Neural-network predictions for possibly hypothetical materials (not simulated directly):

Calculations on a neutral O-site vacancy in SMoO5 (P4/n, no. 85) (under oxygen-rich conditions) with ML-r2SCAN+U+rVV10 yield an E_form of 2.81 eV.

Calculations on a neutral O-site vacancy in VSbO5 (P21, no. 4) (under oxygen-rich conditions) with ML-r2SCAN+U yield an E_form of 2.24 eV.

Calculations on a neutral O-site vacancy in YScV4InO13 (C2/m, no. 12) (under oxygen-rich conditions) with ML-r2SCAN+U yield an E_form of 4.08 eV.

Calculations on a neutral N vacancy in Sc4Ti3ReN8 (R-3m) (N-rich) with ML-PBEsol yield an E_form of 1.52 eV.

Calculations on a neutral Se-site vacancy in GeSiSe3 (P-31m, no. 162) (under selenium-rich conditions) with ML-r2SCAN+rVV10 yield an E_form of 1.57 eV.

Calculations on a neutral O-site vacancy in silver manganese vanadium oxide (Ag2Mn3V3O12) (C2/c, no. 15) (under oxygen-rich conditions) with ML-r2SCAN yield an E_form of 3.19 eV.

With ML-r2SCAN, we obtain for a neutral O vacancy in CaNb2ZnRh4Pb8O24 (R-3m) (O-rich) an E_form of 0.45 eV.

With ML-r2SCAN, we obtain for a neutral Pd-site vacancy in strontium palladium silicide (Sr3Pd3Si) (C2/m, no. 12) (under palladium-rich conditions) an E_form of 1.46 eV.

Calculations on a neutral O-site vacancy in Ge3ZrO8 (P-4m2, no. 115) (under oxygen-rich conditions) with ML-r2SCAN yield an E_form of 4.06 eV.

Calculations on a neutral Ti vacancy in TiAl6Ge2W (Fmmm) (Ti-rich) with ML-r2SCAN yield an E_form of 2.15 eV.

Calculations on a neutral H-site vacancy in C12H8N2O6U (Cc, no. 9) (under hydrogen-rich conditions) with ML-r2SCAN yield an E_form of 2.03 eV.

Calculations on a neutral Te-site vacancy in copper gallium telluride (I-42d, no. 122) (under tellurium-rich conditions) with ML-r2SCAN+rVV10 yield an E_form of 2.77 eV.

Calculations on a neutral O-site vacancy in calcium cobalt iridium oxide (Ca2CoIrO6) (P21/c, no. 14) (under oxygen-rich conditions) with ML-r2SCAN yield an E_form of 3.16 eV.

With ML-r2SCAN, we obtain for a neutral Mg-site vacancy in magnesium mercury silicide (Mg2HgSi3) (P-62m, no. 189) (under magnesium-rich conditions) an E_form of 1.12 eV.

With ML-r2SCAN, we obtain for a neutral Sb-site vacancy in FeSbSe (P21/c, no. 14) (under antimony-rich conditions) an E_form of 2.02 eV.

Calculations on a neutral Mg-site vacancy in praseodymium magnesium germanide (Pr4Mg5Ge6) (Cmc21, no. 36) (under magnesium-rich conditions) with ML-r2SCAN yield an E_form of 1.45 eV.

Calculations on a neutral P-site vacancy in thulium silver phosphide (TmAg2P2) (I4/mmm, no. 139) (under phosphorus-rich conditions) with ML-r2SCAN yield an E_form of 0.48 eV.

With ML-r2SCAN, we obtain for a neutral N-site vacancy in lanthanum aluminum nitride (LaAl2N3) (Cmc21, no. 36) (under nitrogen-rich conditions) an E_form of 4.29 eV.

Calculations on a neutral Y-site vacancy in Y2NiGeO6 (P21/c, no. 14) (under yttrium-rich conditions) with ML-r2SCAN+U yield an E_form of 13.05 eV.

With ML-r2SCAN, we obtain for a neutral S vacancy in Na2Pd2PaS4 (C2/m) (S-rich) an E_form of 2.43 eV.

With ML-r2SCAN+rVV10, we obtain for a neutral Y-site vacancy in yttrium iridium rhodium silicide (Y3IrRhSi4) (P-6, no. 174) (under yttrium-rich conditions) an E_form of 4.55 eV.

Calculations on a neutral Zn vacancy in Fe4PtZn2 (P6222) (Zn-rich) with ML-r2SCAN yield an E_form of 1.58 eV.

With ML-r2SCAN, we obtain for a neutral B vacancy in CdBAsO5 (P3121) (B-rich) an E_form of 9.53 eV.

With ML-r2SCAN, we obtain for a neutral Ag-site vacancy in intermetallic LaMgAg2 (Fm-3m, no. 225) (under silver-rich conditions) an E_form of 0.68 eV.